Estimated by a model fitted to DFT

Compound & System & Functional & Migration barrier [eV] \\
\hline
zincblende gallium phosphide & Nb$_{\mathrm{i}}$ diffusion, q = +3 & ML-r2SCAN & 1.73 \\
4H-silicon carbide & Ni$_{\mathrm{i}}$ diffusion, q = +1 & ML-predicted r2SCAN & 1.63 \\